Estimated by a model fitted to DFT

According to estimated HSE06, the O(C)–Se(C) center in carbon [Fd-3m] has an association energy (> 0 is attractive) for p-type limit, EF = Ev of 0.43 eV.
According to ML-HSE06, Nb on Hf's site next to P on O's site in monoclinic HfO2 [P21/c] has an association energy (> 0 is attractive) for neutral defects of 2.35 eV.
At the ML-estimated HSE06 level, As on O's site next to S on O's site in MgO [Fm-3m] shows an association energy (> 0 is attractive) for (As(O)-S(O))′ formed from As(O)′ + S(O)^{×} of 0.25 eV.
According to estimated HSE06, the Ga(O)–Ge(Si) center in α-quartz silicon dioxide [P3_221] has an association energy (> 0 is attractive) for (Ga(O)-Ge(Si))^{••} formed from Ga(O)^{••} + Ge(Si)^{×} of 1.55 eV.
At the surrogate HSE06 level, Na on Ga's site next to Si on Ga's site in zinc-blende GaAs [F-43m] shows an association energy (> 0 is attractive) for (Na(Ga)-Si(Ga))′ formed from Na(Ga)′′ + Si(Ga)^{•} of 0.69 eV.
At the estimated HSE06 level, the Cd(Hf)–Sc(Si) center in hafnium orthosilicate [I4_1/amd] shows an association energy (> 0 is attractive) for (Cd(Hf)-Sc(Si))′′ formed from Cd(Hf)′ + Sc(Si)′ of 0.15 eV.
At the estimated HSE06 level, the Y(Be)–Cu(i) center in wurtzite beryllia [P6_3mc] shows an association energy (> 0 is attractive) for neutral defects of 3.36 eV.
According to estimated HSE06, the Ag(Si)–C(Si) center in silicon has an association energy (> 0 is attractive) for EF = Ev + Eg/2 of 0.77 eV.
At the estimated HSE06 level, the Re(Ga)–C(i) center in gallium(III) nitride shows an association energy (> 0 is attractive) for (Re(Ga)-C(i))^{•} formed from Re(Ga)^{•} + C(i)^{×} of 1.41 eV.
At the surrogate HSE06 level, the Sr(Al)–O(i) center in α-aluminum oxide [R-3c] shows an association energy (> 0 is attractive) for neutral defects of 1.55 eV.
At the surrogate HSE06 level, the Al(Si)–Fe(Si) center in zircon-type ZrSiO4 shows an association energy (> 0 is attractive) for (Al(Si)-Fe(Si))′ formed from Al(Si)′ + Fe(Si)^{×} of 0.18 eV.
According to estimated HSE06, the W(Mo)–Fe(i) center in 2H-molybdenum disulphide has an association energy (> 0 is attractive) for n-type limit, EF = Ec of -0.05 eV.
At the ML-predicted HSE06 level, La on In's site next to S on O's site in InGaZnO4 [P2/m] (an ordered alloy) shows an association energy (> 0 is attractive) for (La(In)-S(O))^{••} formed from La(In)^{×} + S(O)^{••} of 0.21 eV.
According to ML-estimated HSE06, the Mg(La)–Sc(La) center in hexagonal lanthana has an association energy (> 0 is attractive) for (Mg(La)-Sc(La))′ formed from Mg(La)′ + Sc(La)^{×} of 0.18 eV.
At the ML-HSE06 level, the Lu(Ga)–Si(Sb) center in gallium antimonide shows an association energy (> 0 is attractive) for n-type limit, EF = Ec of 0.11 eV.
According to ML-estimated HSE06, the Ga(Si)–Mg(C) center in 4H-silicon carbide has an association energy (> 0 is attractive) for (Ga(Si)-Mg(C))^{••} formed from Ga(Si)^{×} + Mg(C)^{••} of 1.91 eV.